Machine-learning estimates, not calculations

ML-HSE06 predicts that the ($\mathrm{V_{O}}$–$\mathrm{Na_{i}}$) defect complex in c-indium oxide (remark: shallow levels aren't counted) has a trap level E$_{t}$ − E$_{v}$ (+1/+2) of 2.27 eV.
estimated HSE06 predicts that the ($\mathrm{Nb_{Ca}}$–$\mathrm{Si_{Ca}}$) defect complex in fluorite calcium fluoride (remark: shallow levels aren't counted) has a trap level E$_{t}$ − E$_{v}$ (−3/−2) of 8.99 eV.
ML-estimated HSE06 predicts that the ($\mathrm{Ca_{W}}$–$\mathrm{Li_{W}}$) defect complex in tungstenite (tungsten disulfide) (P6$_{3}$/mmc) (remark: shallow levels aren't counted) has a trap level E$_{t}$ − E$_{v}$ (−3/−2) of 1.36 eV.
estimated HSE06 gives the ($\mathrm{S_{O}}$–$\mathrm{Ti_{Zn}}$) defect complex in monoclinic IGZO (InGaZnO$_{4}$) (P2/m) (an ordered alloy) (remark: shallow levels aren't counted) a trap level E$_{t}$ − E$_{v}$ (+4/+6) of 0.15 eV.
ML-HSE06 predicts that vanadium (V, which isn't a vacancy) on C's site next to interstitial H in C (Fd-3m) (remark: shallow levels aren't counted) has a trap level E$_{t}$ − E$_{v}$ (+1/+2) of 0.7 eV.
ML-predicted HSE06 predicts that the ($\mathrm{F_{O}}$–$\mathrm{Zn_{Sn}}$) defect complex in alpha-tin monoxide (P4/nmm) (remark: shallow levels aren't counted) has a trap level E$_{t}$ − E$_{v}$ (−1/0) of 0.23 eV.
surrogate HSE06 gives the ($\mathrm{Cl_{O}}$–$\mathrm{Na_{i}}$) defect complex in hexagonal lanthanum oxide (remark: shallow levels aren't counted) a trap level E$_{t}$ − E$_{v}$ (−2/−1) of 5.26 eV.
ML-predicted HSE06 predicts that the ($\mathrm{Re_{Si}}$–$\mathrm{S_{C}}$) defect complex in 4H-silicon carbide (remark: shallow levels aren't counted) has a trap level E$_{t}$ − E$_{v}$ (−1/0) of 2.98 eV.